Estimates, from a fitted model

For each compound: ML-estimated band gap [eV]; ML-estimated Debye temperature [K]; ML-estimated enthalpy of formation [eV per atom]; ML-estimated melting point [kelvins]; ML-estimated volume per atom [Å³]
P3CuO8 (space group P21/c): 3.22 420 -2.12 953 12.31
Ag2CdSiTe4: 1.43 160 -0.21 984 30.3
Tl4Sb2S5: 1.72 130 -0.36 687 27.1
GdScFe2O6: 1.92 520 -2.81 1948 11.21
La3Al5ZrO14: 5.95 540 -3.66 2066 12.05
Al0.94Ga0.06Sb: 1.57 290 -0.26 1207 28.9
LiSr0.1Eu0.9PS4: 2.44 260 -1.34 1106 22.5
MgBiSe: 0.54 180 -0.77 1130 27.9
B0.9Ga0.1As: 1.79 600 -0.13 1762 14.50
Y1.9Sb0.1Ge2O7: 5.11 490 -2.89 1865 13.14
ZnIn1.92Al0.08Te4: 1.50 180 -0.47 1097 32.9
Sr3BP0.96V0.04O7: 4.96 420 -3.18 1843 13.94
Gd2Zr1.97Sn0.03O7: 4.88 510 -3.80 2488 13.40
Ba0.8Sr1.2ZnWO6: 3.59 360 -2.72 1866 12.90
Rb2ZrBr6: 3.41 140 -1.91 1013 34.1
Sr5Fe2O8: 2.10 430 -2.69 1922 14.62
Mg2GeS4: 3.15 370 -1.19 1392 20.5
SnWO3: 1.37 270 -1.77 1325 14.55
Sr3Zn3As4: 0.97 280 -0.91 1611 24.3
SmTlS2: 2.03 210 -1.65 1553 26.7
Hg0.01Ga0.99P0.99S0.01: 2.24 430 -0.50 1580 20.4
RbCa2AuNCl5: 3.05 180 -1.74 794 25.7
Al0.85In0.15As0.89Sb0.11: 1.87 340 -0.51 1506 24.1
VBi2As2S2F17: 2.73 200 -2.16 524 15.95